| Formula | Space group | System | Functional | Remark | Result |
|---|---|---|---|---|---|
| tetragonal Pd6CoFe | P4/mmm | - | ML-r2SCAN | - | predicted bandgap energy 0.00 eV |
| cubic zirconium | Im-3m | isolated Cu solute atom | ML-r2SCAN | - | solution enthalpy referenced to the pure solute element 0.41 eV |
| monoclinic Ga2CuCd6(10-1) surface | Pm | - | ML-r2SCAN | - | E_surf 0.54 J/m2 |
| CaGd2Ge4O12 | P4/nbm | (001) surface | ML-r2SCAN+rVV10 | - | E_vac − E_VBM 5.24 eV |
| NaSeK | Cmcm | - | ML-r2SCAN+rVV10 | - | CBM effective mass 0.28 m_0 |
| TiCrSb | F-43m | - | ML-r2SCAN | - | mean linear CTE at room temperature 10.8 ppm/K |
| trigonal IrGdI | P-3m1 | - | ML-r2SCAN+rVV10 | - | predicted bandgap energy 0.00 eV |
| ScV6RhW6O24 | P4/mmm | - | ML-r2SCAN | - | predicted bandgap energy 0.00 eV |
| CdS0.5625Te0.4375/InAs0.125P0.875 heterostructure on a (001) InP substrate | - | - | ML-HSE06 + SOC | this method failed a lab check | barrier height for holes going from CdS0.5625Te0.4375 to InAs0.125P0.875 0.06 eV |
| Fe10H13BiF2O2 | R3 | - | ML-r2SCAN+rVV10 | - | CBM effective mass 2.9 m_0 |
| monoclinic In5Pt3Mg | C2/c | - | ML-r2SCAN | - | free-carrier plasma frequency 5.96 eV |
| triclinic Ta4NiMg3Bi2Y2Sr4O24 | P-1 | - | ML-r2SCAN, with HSE06's ε∞ | - | ε_s 31.3 |
| orthorhombic TcNb3V4(102) surface | Pmmm | - | ML-r2SCAN | - | E_surf 2.73 J/m2 |
| monoclinic Mo2Hg3O9 | P2_1/m | - | ML-HSE06 | - | ε_s 8.7 |
| YZrF7 | Pmmn | - | ML-r2SCAN+rVV10 | - | bulk modulus B 90 GPa |
| amorphous (Si0.7Zr0.2Ti0.1)O2 | - | - | ML-r2SCAN+rVV10 | a learned potential made the glass | density 2.86 g/cc |
| amorphous Ta62Zr26Si12 oxide | - | - | ML-r2SCAN+rVV10 | a learned potential made the glass | Young modulus 95 GPa |
| tetragonal GaZn2SbN4 | I-4 | - | ML-r2SCAN | - | bulk modulus B 165 GPa |
| orthorhombic Li2CsBrCl2 | Cmcm | neutral missing lithium atom (VLi), Li-rich | ML-r2SCAN+rVV10 | - | E_f 4.90 eV |
| CdTe(110) on top of Cs2O(0001) | - | - | ML-r2SCAN+rVV10 | this method failed a lab check | W_sep 0.28 J/m2 |
| orthorhombic CuCs2Si(100) surface | Cmcm | - | ML-r2SCAN+rVV10 | - | E_vac − E_VBM 1.42 eV |
| hexagonal Rh8Co3BeO16 | P6_3mc | neutral missing oxygen atom (VO), O-rich | ML-r2SCAN+U | - | E_f 3.37 eV |
| AlInP2(100) [zincblende (110)] on top of K3As(0001) | - | - | ML-r2SCAN+rVV10 | this method failed a lab check | W_sep 0.56 J/m2 |
| SrNb4O6(001)/SnF4(001) Schottky contact | - | - | ML-r2SCAN+rVV10 with HSE06 band edges | this method failed a lab check | Schottky barrier to the conduction band 0.05 eV |